Approximate values from a learned model for real and hypothetical materials (not first-principles results).

We ran ML-PBEsol on the (103) surface of Ag2TiAl (P4mm) and found that its work function is 4.38 eV.
When a neutral O vacancy in TaPO5 (C2) (O-rich) is calculated with ML-r²SCAN, the formation enthalpy is 4.27 eV.
When YbPS$_{4}$ (I4$_{1}$/acd) is calculated with ML-HSE06, the high-frequency dielectric constant is 5.38.
When Fm-3m MgS(100) on Pnma PtSi(101), fit 2 is calculated with ML-r2SCAN+rVV10 (remark: this method failed a lab check), the W$_{sep}$ is 0.91 J m-2.
When ordered Hf$_{1.25}$Zr$_{0.5}$Ti$_{0.25}$TeSe$_{2}$ (C2/m) is calculated with ML-HSE06, the estimated band-gap energy is 0.00 eV.
When a Ti$_{2}$CCl$_{2}$ contact to single-layer InSe is calculated with ML-r2SCAN+rVV10, the unrelaxed separation energy per unit area is 0.22 J m-2.
When C$_{4}$H$_{14}$F$_{5}$N$_{2}$Sc (Ibam) is calculated with ML-r2SCAN+rVV10, the m$_{h}$* is 7.7 mₑ.
We ran ML-r²SCAN on the (101) surface of Hg3Sb2 (P42/nmc) and found that its E$_{surf}$ is 0.22 J m-2.
We ran ML-HSE06 + SOC on the In$_{x}$Ga$_{1-x}$As (x = 0.0625)–GaAs$_{1-x}$P$_{x}$ (x = 0.1875) heterointerface, pseudomorphic on GaAs$_{0.5625}$Sb$_{0.4375}$(001) (remark: this method failed a lab check) and found that its valence band discontinuity ΔE$_{v}$ (positive if higher in In$_{0.0625}$Ga$_{0.9375}$As) is 0.01 eV.
When P63/mmc Ti3Al(0001) on I4/mmm Ba2SnO4(001) is calculated with ML-r2SCAN+rVV10 with HSE06 band edges (remark: this method failed a lab check), the n-type SBH is 0.23 eV.
When Sc3ZnCd2Sb3Te3 (I-4) (temperature: 300) is calculated with ML-r2SCAN+rVV10, the isotopically pure average lattice thermal conductivity at 300 K (r2SCAN, BTE) is 1.92 W m⁻¹ K⁻¹.
When V$_\text{O}$ in Lu$_{7}$GdO$_{12}$ (I2$_{1}$2$_{1}$2$_{1}$) is calculated with ML-DD-RSH-CAM (remark: further charges may be stable), the (0/+) donor level above the valence band is 4.92 eV.
We ran ML-r2SCAN+rVV10 on Rb2LiNbS4 (Fddd) and found that its m$_{h}$* is 2.13 mₑ.
We ran ML-r²SCAN on the (10$\bar{1}$2) facet of Hf$_{3}$La$_{5}$P (P6$_{3}$/mcm) and found that its work function is 2.83 eV.
We ran ML-r²SCAN on Pd solute in Co at 850 K and found that its intergranular segregation free energy is -0.31 eV.
When the a-Al$_{2}$O$_{3}$–crystalline NiHf interface is calculated with ML-r²SCAN (remark: a learned potential made the glass), the unrelaxed interfacial separation energy per unit area is 3.73 J m-2.
When the a-HfO$_{2}$–Zr$_{3}$Sb interface is calculated with ML-r²SCAN (remark: a learned potential made the glass; this method failed a lab check), the Φ$_{m}$,eff is 3.48 eV.
When amorphous Ti0.6Si0.4O2 on GaN is calculated with ML-r2SCAN with hybrid band edges (remark: a learned potential made the glass; this method failed a lab check), the conduction-edge offset (Ti$_{0.6}$Si$_{0.4}$O$_{2}$ minus GaN) is 1.42 eV.
When BiLu$_{2}$O$_{2}$ (I4/mmm) is calculated with ML-r²SCAN, the bulk elastic modulus is 81 GPa.
We ran ML-r²SCAN on Au$_{5}$Pd$_{6}$Li$_{9}$ (Pma2) and found that its bulk elastic modulus is 85 GPa.
When β-Ga2O3/β-Al1.25Ga0.75O3 on β-Ga2O3(001) is calculated with an ML model of a dielectric-dependent hybrid + SOC (remark: this method failed a lab check), the valence band discontinuity ΔE$_{v}$ (positive if higher in β-Ga$_{2}$O$_{3}$) is 0.19 eV.
We ran ML-HSE06 + SOC on the AlAs$_{1-x}$Sb$_{x}$ (x = 0.5)–MgS$_{1-x}$Te$_{x}$ (x = 0.25) heterointerface, pseudomorphic on InP(001) (remark: this method failed a lab check) and found that its valence band discontinuity ΔE$_{v}$ (positive if higher in AlAs$_{0.5}$Sb$_{0.5}$) is 1.48 eV.
We ran ML-r²SCAN on the (10-11) surface of Nd5Rh5Se9S6 (P63/mmc) (remark: 4f levels left out) and found that its ionization energy is 4.88 eV.
We ran ML-r²SCAN on Ge$_{3}$MoN$_{4}$ (P6$_{3}$) and found that its formation enthalpy is -0.13 eV per atom.